Estimates for ideal, clean interfaces

We ran ML-estimated r2SCAN+rVV10 on a cubic ZrN(100)/tetragonal Mo₅Ge₃(110) stack and found that its work of separation is 2.38 J/m².
We ran ML-estimated r2SCAN+rVV10 on a hexagonal PtSn(101̄0)/trirutile Bi₂MgO₆(110) stack (remark: this method failed a lab check: work of separation) and found that its work of separation is 2.56 J/m².
When Be(0001) on SiO2(101) (α-cristobalite structure) is calculated with ML-estimated r2SCAN+rVV10 (remark: this method failed a lab check: a work of adhesion's change between two substrates), the work of separation is 0.27 J/m².
When a fcc Au(110)/cubic DyH₂(110) stack is calculated with ML-estimated r2SCAN+rVV10, the work of separation is 2.57 J/m².
We ran ML-estimated r2SCAN+rVV10 on an orthorhombic HfSi(210)/HfO₂(010) (Pbca) stack (remark: this method failed a lab check: work of separation) and found that its work of separation is 1.78 J/m².
We ran ML-estimated r2SCAN+rVV10 on a cubic ZrRu(110)/rhombohedral CuInO₂(011̄2) stack (remark: this method failed a lab check: work of separation) and found that its work of separation is 2.76 J/m².
When a fcc Ag(100)/tetragonal NbAs(001) stack is calculated with ML-estimated r2SCAN+rVV10, the work of separation is 2.74 J/m².
When F-43m CdTe(111)B on P63/mmc BaAgP(0001) is calculated with ML-estimated r2SCAN+rVV10, the work of separation is 1.06 J/m².
We ran ML-estimated r2SCAN+rVV10 on Im-3m Mo(110) on P4/mmm CuAu(001) and found that its work of separation is 4.15 J/m².
We ran ML-estimated r2SCAN+rVV10 on a cubic YB₁₂(111)/CsCl-type NdZn(110) stack and found that its work of separation is 3.5 J/m².
We ran ML-estimated r2SCAN+rVV10 on Fm-3m Au(100) on P21/c Pb2O3(10-2) (remark: this method failed a lab check: work of separation) and found that its work of separation is 0.89 J/m².
When P63/mmc Pt2Si3(10-10) on Pm-3m ZrIr3(100) is calculated with ML-estimated r2SCAN+rVV10, the work of separation is 4.67 J/m².
We ran ML-estimated r2SCAN+rVV10 on an orthorhombic ZrSi(001)/orthorhombic AgCu₂PS₄(010) stack (remark: this method failed a lab check: work of separation) and found that its work of separation is 1.5 J/m².
We ran ML-estimated r2SCAN+rVV10 on I4/mmm Pa(110) on Pmmn TaNi3(001) and found that its work of separation is 4.47 J/m².
We ran ML-estimated r2SCAN+rVV10 on a cubic RuAl(100)/SiO₂(001) (I4̄2d) stack (remark: this method failed a lab check: work of separation) and found that its work of separation is 2.32 J/m².
We ran ML-estimated r2SCAN+rVV10 on a fcc Rh(100)/rhombohedral Th₃N₄(0001) stack (remark: this method failed a lab check: work of separation) and found that its work of separation is 2.51 J/m².
When an orthorhombic IrSi(011)/orthorhombic BaI₂(101) stack is calculated with ML-estimated r2SCAN+rVV10 (remark: this method failed a lab check: work of separation), the work of separation is 0.61 J/m².
When Sr(111) on WSi2(101) (molybdenum disilicide structure) is calculated with ML-estimated r2SCAN+rVV10 (remark: this method has passed no lab check, and failed one on pairs that react), the work of separation is 2.23 J/m².
We ran ML-estimated r2SCAN+rVV10 on the Li(110)/W-terminated CuAl2-structured W₂B(001) interface (remark: this method has passed no lab check, and failed one on pairs that react) and found that its work of separation is 2.5 J/m².
We ran ML-estimated r2SCAN+rVV10 on a tetragonal BaNb₇O₉(001)/zircon-type HfSiO₄(110) stack (remark: this method failed a lab check: work of separation) and found that its work of separation is 0.93 J/m².
When Pm-3m SrTiO3(100) on I4/mcm AgAuF4(100) is calculated with ML-estimated r2SCAN+rVV10, the work of separation is 1.07 J/m².
We ran ML-estimated r2SCAN+rVV10 on Pm-3m HfIr3(100) on Pa-3 RuS2(100) (remark: this method failed a lab check: work of separation) and found that its work of separation is 3.52 J/m².
When a rhombohedral KPrS₂(0001)/rhombohedral GeSb₂Te₄(0001) stack is calculated with ML-estimated r2SCAN+rVV10, the work of separation is 0.32 J/m².
When a ZrSi2-type HfGe₂(010)/tetragonal BaSe₃(100) stack is calculated with ML-estimated r2SCAN+rVV10 (remark: this method failed a lab check: work of separation), the work of separation is 1.98 J/m².
We ran ML-estimated r2SCAN+rVV10 on a cubic TiRu(110)/cubic LuMg(100) stack and found that its work of separation is 3.29 J/m².
We ran ML-estimated r2SCAN+rVV10 on an orthorhombic Gd₃NbO₇(100)/monoclinic HfSe₃(101̄) stack and found that its work of separation is 0.9 J/m².
When a cubic YPt₃(100)/tetragonal ZnGeAs₂(100) stack is calculated with ML-estimated r2SCAN+rVV10 (remark: this method failed a lab check: work of separation), the work of separation is 2.86 J/m².
When a monoclinic Ni₅Ge₃(110)/tetragonal TiAlN₂(001) [rock salt (100)] stack is calculated with ML-estimated r2SCAN+rVV10, the work of separation is 2.62 J/m².
We ran ML-estimated r2SCAN+rVV10 on a hexagonal NbN(101̄2)/zircon-type CaCrO₄(101) stack (remark: this method failed a lab check: work of separation) and found that its work of separation is 3.46 J/m².
When a tetragonal LaCuOSe(100)/cubic AlAs(110) stack is calculated with ML-estimated r2SCAN+rVV10, the work of separation is 0.66 J/m².
We ran ML-estimated r2SCAN+rVV10 on an α-Mg₃Sb₂(0001)/hexagonal BeO(0001)A stack and found that its work of separation is 1.48 J/m².
We ran ML-estimated r2SCAN+rVV10 on a hcp Tl(101̄1)/hexagonal SrAg₅(101̄0) stack and found that its work of separation is 1.26 J/m².